| Compound | Symmetry | System | Method | Result |
|---|---|---|---|---|
| Cs₂RbEuCl₆ | R3̄m | - | ML-r2SCAN+rVV10 | total magnetic moment per atom 0.589 μB/atom |
| SrTe₂ | Pnnm | 300 K | ML-r2SCAN | percent of heat-carrying phonon scattering due to four-phonon processes 12.3 |
| KBiCu2F8 | I422 | - | ML-r2SCAN shifted to the HSE06 gap | ordinary-ray index of refraction at a wavelength of 589 nm 1.60 |
| Ti3W12MoN24 | P63/mcm | - | ML-r2SCAN | D(E_F) 0.109 per eV per atom |
| GaOF | Pnnm | - | ML-r2SCAN+rVV10 | pressure derivative of the band gap 44 meV/GPa |
| Ti₄RbO₂ | Cmcm | neutral O-site vacancy (V_{O}) | ML-r2SCAN | change in total supercell magnetisation on introducing a vacancy 0.009 Bohr magnetons |
| TaYVZn | P4mm | - | ML-r2SCAN | Fermi velocity v_F (rms) 2.64 ×10⁵ m/s |
| NiTiF₆ | R3̄ | - | ML-r2SCAN+U shifted to the HSE06 gap | birefringence at 589 nm 0.0071 |